Q: What does ML-r2SCAN meta-GGA give for orthorhombic Mg₃Pd₅ (211) in Pbam, #55?
A: The work function φ is 4.24 eV.

Task: estimate the ML-r2SCAN+U result for tetragonal La₂Mg₁₂O₁₅ in P-4m2, #115.
Answer: average electron effective mass 0.54 m₀

Q: What does ML-r2SCAN meta-GGA give for tetragonal La₂TiGeI₂O₆ in P-42m, #111?
A: The static dielectric constant ε_0 is 15.5.

Q: What does ML-r2SCAN+U and HSE06 give for orthorhombic RbNiVO₄·H₂O in Pmn2₁, #31?
A: The static dielectric constant ε_0 is 8.0.

Q: What does ML-r2SCAN meta-GGA give for the pentatungsten trisilicide–4H-SiC(0001) interface?
A: The interface energy is 2.24 J/m².

Q: What does ML-r2SCAN+rVV10 give for monoclinic AlTaO₄ in C2/m, #12?
A: The estimated band gap is 4.66 eV.

Q: What does ML-r2SCAN+rVV10 give for palladium(100)/single-layer bismuth oxyiodide?
A: The work of separation without relaxation is 1.08 J/m².

Task: estimate the ML-r2SCAN meta-GGA result for Cr3Ge on GaSb(001).
Answer: interface energy 1.72 J/m²

Q: What does ML-r2SCAN meta-GGA give for triclinic NaTbMgWN₄ in P-1, #2?
A: The clamped-ion permittivity ε_∞ computed with the r2SCAN functional is 5.11.

Q: What does ML-r2SCAN+rVV10 give for orthorhombic Cs₂SnCl₄ (010) in P2₁2₁2, #18?
A: The IP is 5.36 eV.

Task: estimate the ML-r2SCAN meta-GGA result for monoclinic HfSc₂TiN₂F₂ in C2/m, #12.
Answer: ΔE_f -2.34 eV per atom

Task: estimate the ML-r2SCAN+U result for Ca4ZnO6 in R-3c (at 300 K).
Answer: monoisotopic lattice thermal conductivity 3.3 W m⁻¹ K⁻¹

Q: What does ML-r2SCAN+rVV10 give for a-Ti₀.₇₁Ta₀.₁₅Ge₀.₁₄Ox (remark: a learned potential made the glass)?
A: The E-modulus is 106 GPa.

Q: What does ML-r2SCAN+rVV10 give for cubic YPd₄Au (110) in F-43m, #216?
A: The work function φ is 4.36 eV.

Task: estimate the ML-r2SCAN meta-GGA result for monoclinic Y₂MgHfO₆ in P2₁/c, #14.
Answer: ΔE_f -3.67 eV per atom

Q: What does ML-r2SCAN+rVV10 with HSE06 band edges give for hexagonal zirconium(0001)/triclinic Fe₃Al₂Si₃(001) (remark: this method failed a lab check)?
A: The electron barrier height is 0.84 eV.

Task: estimate the ML-r2SCAN+rVV10 result for amorphous Te18S82 (remark: a learned potential made the glass).
Answer: E-modulus 11.8 GPa

Task: estimate the ML-r2SCAN+rVV10 result for trigonal Sc₂CBr₂ in P-3m1, #164.
Answer: average electron effective mass 0.56 m₀

Q: What does ML-r2SCAN with HSE06 band edges give for the Y₂Au–AlGaSb₂(110) interface (remark: this method failed a lab check)?
A: The electron barrier height is 0.24 eV.

Task: estimate the ML-HSE06+SOC result for the Cd₀.₁₂₅Zn₀.₈₇₅O/Al₀.₅₆₂₅Ga₀.₄₃₇₅N heterojunction, (10−10) orientation, at the in-plane lattice constant of In₀.₂₅Ga₀.₇₅N (remark: this method failed a lab check).
Answer: conduction-band offset (Al₀.₅₆₂₅Ga₀.₄₃₇₅N minus Cd₀.₁₂₅Zn₀.₈₇₅O) 1.04 eV

Task: estimate the ML-r2SCAN meta-GGA result for the (001) surface of Ta4GeB in P4/nbm.
Answer: work function φ 4.76 eV

Task: estimate the ML-HSE06 hybrid DFT result for triclinic FeCrO₃ in P1, #1.
Answer: high-frequency relative permittivity 5.65

Task: estimate the ML-r2SCAN+rVV10 result for monoclinic KNa₃Al₄S₆ in C2/m, #12.
Answer: average electron effective mass 0.67 m₀

Q: What does ML-r2SCAN meta-GGA give for a-B-Sc-O-N (cation ratio B:Sc = 72:28, N/(N+O) = 0.64) (remark: a learned potential made the glass)?
A: The dielectric constant κ (static) is 10.1.

Q: What does ML-r2SCAN+U give for triclinic ScCrV₂O₆ in P1, #1?
A: The modulus of elasticity in shear is 91 GPa.

Q: What does ML-r2SCAN meta-GGA give for the Ge_C–C_Ge double antisite in tetragonal Sc₂FeGeC in P4/mmm, #123 (charge: 0)?
A: The defect formation energy E_form of a closely spaced antisite pair is 3.47 eV.

Q: What does ML-r2SCAN meta-GGA give for the neutral V_Li defect in triclinic Li₈Ti₄O₁₁ in P1, #1 (under lithium-rich conditions)?
A: The formation enthalpy is 1.18 eV.

Task: estimate the ML-r2SCAN+rVV10 result for monolayer PtS2 on Au(100).
Answer: work of separation without relaxation 0.85 J/m²

Task: estimate the ML-r2SCAN meta-GGA result for hexagonal La₅Si₃ (11-22) in P6₃/mcm, #193.
Answer: surface energy γ 0.84 J/m²

Q: What does ML-r2SCAN+rVV10 with HSE06 band edges give for Pm-3m ZrIr3(111) on Pm-3m TlBr(110) (remark: this method failed a lab check)?
A: The electron barrier height is 0.08 eV.

Q: What does ML-RPBE give for cubic Ag₂GeHf (110) in Fm-3m, #225?
A: The RPBE ΔE_ads(*N) is -1.27 eV.

Q: What does an ML model of a dielectric-dependent hybrid+SOC give for Sr0.5Pb0.5ZrO3/PbHfO3 on PrScO3(001) (remark: this method failed a lab check)?
A: The conduction-band offset (PbHfO₃ minus Sr₀.₅Pb₀.₅ZrO₃) is -0.99 eV.